Estimated by a model fitted to DFT

## zinc-blende CdTe, interstitial Li immediately neighbouring Ag at a site normally held by Cd
estimated HSE06 results
equilibrium binding energy at the conduction band's bottom: 0.46 eV

## wurtzite AlN in P63mc, Na_i-Ni_i pair
ML-predicted HSE06 results
neutral binding energy: 1.02 eV

## α-Al2O3 in R-3c, S_O-K_i pair
surrogate HSE06 results
complex binding energy for total charge +3: -0.37 eV

## baddeleyite-type HfO2, first-neighbour pair formed by the La_Hf substitutional defect and Ba occupying one Hf site
ML-HSE06 results
binding energy of the complex formed via Ba_Hf(+1) + La_Hf(0) → Ba_Hf–La_Hf(+1): 0.46 eV